compound & space group & system & theory & surface energy σ [J/m²] \\
\hline
ordered Cs0.5Na0.5InI2 & P2_1/m, No. 11 & (011) slab & ML-r²SCAN+rVV10 & 0.2 \\
thallium niobium telluride (TlNb6Te8) & P-3, No. 147 & (0001) slab & ML-DFT (r2SCAN) & 0.5 \\